Properties predicted by machine learning for known or invented materials

We ran an ML model of a dielectric-dependent hybrid+SOC on K0.5Na0.5TaO3/AgNbO3, strained to La0.5Y0.5ScO3 (001) (remark: this method failed a lab check) and found that its valence-band offset (first layer minus the second layer) is -0.85 eV. When KTa0.75Nb0.25O3/PbHf0.5Ti0.5O3 on K0.5Ag0.5Ta0.25Nb0.75O3(001) is calculated with an ML model of a dielectric-dependent hybrid+SOC (remark: this method failed a lab check), the valence-band offset (first layer minus the second layer) is -1.07 eV. When PbHf0.75Ti0.25O3/Ba0.5Sr0.5TiO3, strained to PbZr0.5Sn0.5O3 (001) is calculated with an ML model of a dielectric-dependent hybrid+SOC (remark: this method failed a lab check), the valence-band offset (first layer minus the second layer) is 0.45 eV. When Ba0.5Sr0.5ZrO3/LaLuO3, strained to KTaO3 (001) is calculated with an ML model of a dielectric-dependent hybrid+SOC (remark: this method failed a lab check), the valence-band offset (first layer minus the second layer) is -0.91 eV. We ran an ML model of a dielectric-dependent hybrid+SOC on β-Al1.25In0.25Ga0.5O3/β-Al0.25Ga1.75O3, strained to β-Al0.5Ga1.5O3 (010) (remark: this method failed a lab check) and found that its valence-band offset (first layer minus the second layer) is -0.16 eV. We ran an ML model of a dielectric-dependent hybrid+SOC on β-AlIn0.25Ga0.75O3/β-Al1.25In0.25Ga0.5O3, strained to β-Al0.75Ga1.25O3 (001) (remark: this method failed a lab check) and found that its valence-band offset (first layer minus the second layer) is 0.08 eV. When BaTiO3/AgTa0.5Nb0.5O3, strained to Sr0.5Pb0.5Zr0.25Sn0.75O3 (001) is calculated with an ML model of a dielectric-dependent hybrid+SOC (remark: this method failed a lab check), the valence-band offset (first layer minus the second layer) is -0.30 eV. When SrSnO3/Ca0.5Pb0.5SnO3 on Sr0.5Pb0.5SnO3(001) is calculated with an ML model of a dielectric-dependent hybrid+SOC (remark: this method failed a lab check), the valence-band offset (first layer minus the second layer) is -1.30 eV. We ran an ML model of a dielectric-dependent hybrid+SOC on LaAl0.75Y0.25O3/BaTiO3 on AgNbO3(001) (remark: this method failed a lab check) and found that its valence-band offset (first layer minus the second layer) is -0.24 eV. We ran an ML model of a dielectric-dependent hybrid+SOC on LaScO3/BaTiO3, strained to PbSnO3 (001) (remark: this method failed a lab check) and found that its valence-band offset (first layer minus the second layer) is -0.37 eV. We ran an ML model of a dielectric-dependent hybrid+SOC on SrZr0.5Ti0.5O3/SrTiO3 on La0.5Bi0.5ScO3(001) (remark: this method failed a lab check) and found that its valence-band offset (first layer minus the second layer) is -0.55 eV. When K0.5Na0.5Nb0.75Sb0.25O3/CaSnO3, strained to LaScO3 (001) is calculated with an ML model of a dielectric-dependent hybrid+SOC (remark: this method failed a lab check), the valence-band offset (first layer minus the second layer) is 0.65 eV. We ran an ML model of a dielectric-dependent hybrid+SOC on β-Al1.25In0.25Ga0.5O3/β-AlIn0.5Ga0.5O3 on β-Al0.5Ga1.5O3(010) (remark: this method failed a lab check) and found that its valence-band offset (first layer minus the second layer) is -0.12 eV. When PbHf0.5Ge0.5O3/BiAl0.5Ga0.5O3 on SrTiO3(001) is calculated with an ML model of a dielectric-dependent hybrid+SOC (remark: this method failed a lab check), the valence-band offset (first layer minus the second layer) is 0.10 eV. We ran an ML model of a dielectric-dependent hybrid+SOC on CaZrO3/KTaO3, strained to NdGaO3 (001) (remark: this method failed a lab check) and found that its valence-band offset (first layer minus the second layer) is -0.05 eV. When SrTiO3/K0.5Ag0.5Ta0.75Sb0.25O3 on SrTiO3(001) is calculated with an ML model of a dielectric-dependent hybrid+SOC (remark: this method failed a lab check), the valence-band offset (first layer minus the second layer) is 0.25 eV. We ran an ML model of a dielectric-dependent hybrid+SOC on Sr0.5Pb0.5SnO3/AgNbO3, strained to KTaO3 (001) (remark: this method failed a lab check) and found that its valence-band offset (first layer minus the second layer) is -0.18 eV. When BaHf0.25Sn0.75O3/BaZr0.25Sn0.75O3, strained to BaHf0.25Sn0.75O3 (001) is calculated with an ML model of a dielectric-dependent hybrid+SOC (remark: this method failed a lab check), the valence-band offset (first layer minus the second layer) is -0.02 eV. When SrTiO3/Y0.5Bi0.5ScO3, strained to SrTiO3 (001) is calculated with an ML model of a dielectric-dependent hybrid+SOC (remark: this method failed a lab check), the valence-band offset (first layer minus the second layer) is -0.78 eV. When KTa0.5Nb0.5O3/AgSbO3, strained to KNbO3 (001) is calculated with an ML model of a dielectric-dependent hybrid+SOC (remark: this method failed a lab check), the valence-band offset (first layer minus the second layer) is -0.68 eV. We ran an ML model of a dielectric-dependent hybrid+SOC on β-AlIn0.25Ga0.75O3/β-Al0.75Y1.25O3, strained to β-Al2O3 (010) (remark: this method failed a lab check) and found that its valence-band offset (first layer minus the second layer) is -0.07 eV. When PbTiO3/LaGa0.5Sc0.5O3, strained to BiAl0.75Sc0.25O3 (001) is calculated with an ML model of a dielectric-dependent hybrid+SOC (remark: this method failed a lab check), the valence-band offset (first layer minus the second layer) is 1.28 eV. We ran an ML model of a dielectric-dependent hybrid+SOC on β-In0.25Ga1.75O3/β-AlIn0.5Ga0.5O3, strained to β-Al0.5Ga1.5O3 (010) (remark: this method failed a lab check) and found that its valence-band offset (first layer minus the second layer) is 0.00 eV. When PbZrO3/SrGeO3, strained to NaTaO3 (001) is calculated with an ML model of a dielectric-dependent hybrid+SOC (remark: this method failed a lab check), the valence-band offset (first layer minus the second layer) is 0.97 eV.